Learned estimates of DFT results for known or invented materials (not first-principles results)

compound & space group & system & theory & remark & result \\
\hline
La2SeS2 & Pnma & carriers: holes & ML-HSE06 with spin-orbit coupling where it matters, averaged at 300 K, over all directions & - & mean hole mass in HSE06 0.79 mₑ \\
BaSb8 & P-1 & interstitial Ba (Ba_i) diffusion, ion charge: 2, path: the easiest & ML-HSE06 on a learned potential's paths & - & migration barrier 0.67 eV \\
SnGe2Te3 & P-3m1 & - & ML-r2SCAN+rVV10 & without LO-TO splitting & top optical phonon 155 cm⁻¹ \\
Li3Tm2CuGe4 (10-17) & P-6m2 & - & ML-r2SCAN & - & surface energy 1.02 J/m² \\
a-Si0.7Ge0.3O2/Si interface & - & - & ML-r2SCAN with hybrid band edges & a learned potential made the glass; this method failed a lab check & electron barrier 2.26 eV \\
Cu11Ga3 & Amm2 & - & ML-optB86b-vdW & - & energy of formation -0.09 eV per atom \\
BaFe2As2 (0 0 1) & I4/mmm & - & ML-r2SCAN & - & adsorption energy of N by r2SCAN 0.80 eV \\
ZrTe2Br5 & C2/m & - & ML-r2SCAN+rVV10 & - & shear modulus 6.8 GPa \\
amorphous Si76Na14La10 oxide & - & - & ML-r2SCAN+rVV10 & a learned potential made the glass & formation energy -3.01 eV/atom \\
Ba2MgAl2As4 (2 0 -1) & C2/m & - & ML-r2SCAN+rVV10 & - & surface energy 0.66 J/m² \\
FeNbOI4 & C2 & - & ML-r2SCAN+rVV10 & - & mean electron mass 2.29 electron masses \\
amorphous ZrO2-Al2O3-Nb2O5 (molar ratio 67.5:25.8:6.6) & - & - & ML-r2SCAN & a learned potential made the glass & static dielectric constant 18.0 \\
AgAlTeS (1 1 0) & I212121 & - & ML-r2SCAN+rVV10 & - & surface energy 0.50 J/m² \\
Eu2Ta (1 0 1) & Pnma & - & ML-r2SCAN & - & work function 2.63 eV \\
amorphous SiO2/HfO2 with an oxide layer of 75% C and 25% B & - & - & ML-r2SCAN & a learned potential made the glass; this method failed a lab check; the HfO2 is largely crystalline & threshold shift -0.520 V \\
YSb & P4/nmm & (001) surface & ML-r2SCAN+rVV10 & - & work function 4.48 eV \\